Machine-learning estimates:

We ran ML-r2SCAN+rVV10 on NaNbI3BrCl2(210) surface (P1) and found that its surface energy γ is 0.16 J/m2.

We ran ML-r2SCAN+rVV10 with HSE06 band edges on InS (010) [Pnnm] on a MoS2 (0001) [R3m] substrate and found that its hole barrier from InS into MoS2 is -1.22 eV.

When the (001) surface of Ta3Re2B2 (P4/mmm) is calculated with ML-r²SCAN, the E_vac − EF is 4.58 eV.

When Np2Li4C5 (C2/m) is calculated with ML-PBEsol, the K0 is 84 GPa.

When As-Te-Ga-Sb glass (29 at.% Te, 13 at.% Ga and 10 at.% Sb, balance As) is calculated with ML-r2SCAN+D3 (remark: a learned potential made the glass), the E_form is -0.02 eV/atom.

When the BaMoO3 (100) [Pm-3m]/AlN (10-10) [P63mc] interface is calculated with ML-r2SCAN+rVV10 (remark: this method failed a lab check), the W_sep is 2.21 J/m2.

We ran ML-r²SCAN on scandium aluminum silicon oxide glass (Al/(Sc+Al+Si) = 0.42, Si/(Sc+Al+Si) = 0.12) (remark: a learned potential made the glass) and found that its predicted band gap Eg including band-tail states is 4.19 eV.

We ran ML-r2SCAN with HSE06 band edges on Vac_{K} in KAg2SbS4 (I222) (under the most favorable growth conditions for the defect) (remark: further charges may be stable) and found that its defect formation energy E^f for a mid-gap Fermi level is -0.30 eV.